A (001)-oriented surface of Ni(BF4)F (space group C2/c) was studied in ML-r2SCAN+U, where its predicted gap at face equals 3.97 eV. Within ML-r2SCAN+rVV10 and r2SCAN, Ag3TaSe4 (space group P-43m) is found to have a largest longitudinal d of 5.8 pC/N.